Learned estimates of DFT results for real and hypothetical materials (not first-principles results)

TmFeIr3Rh3 (space group P42/mnm) by ML-DFT (r2SCAN) → best-axis ρλ 11.4 ×10⁻¹⁶ Ω m²
HfCuZn (space group C2/c) by ML-DFT (r2SCAN) → volume-normalised absorption cross-section of a small spherical particle in water over 700–1350 nm 4.98 μm²/μm³
BaCa9Si7N16 (space group Pc) by ML-DFT (r2SCAN) → Debye temperature from the mean phonon frequency 826 K
Cu5TeS4 (space group C2/m) by ML-DFT (r2SCAN) → cohesion energy calculated with SO coupling 3.46 eV atom⁻¹
barium digermanate (BaGe2O5) (space group Cmce) by ML-hybrid DFT (HSE06) → electronic polarisability 10.6 Å³ per formula unit
Ba2Pd6CuSi (space group C2/m) by ML-DFT (r2SCAN) → reflectivity (650 nm) 50.8 %
CeAgI2Cl3 (space group C2/c) by ML-r2SCAN+SOC → energy separation of the spin-split conduction bands 0.0 meV
Co8Ge9Te7 (space group P1), Te on Ge's site, in the growth that favours it most by ML-r2SCAN+rVV10 with HSE06 band edges (remark: further charges may be stable) → E_f(q = -1, EF = E_VBM) 2.11 eV